Properties predicted by machine learning for possibly hypothetical materials:

[ML-DFT-r2SCAN] Bi1 Cs3 La2 S6 (Pmn2_1, No. 31): estimated band gap = 2.6 eV
[ML-DFT-r2SCAN] Hg1 Mg7 Te8 (100) surface (F-43m, No. 216): surface energy = 0.5 J/m²